- P63/mmc Ti2AlN(10-10) on F-43m SiGe(110): ML-r2SCAN+rVV10 with HSE06 band edges (remark: this method failed a lab check) electron barrier height 0.77 eV
- tetragonal KBrF4(001) surface [I4/mcm, tetragonal], from the bulk band edges: ML-r2SCAN ionisation energy 7.45 eV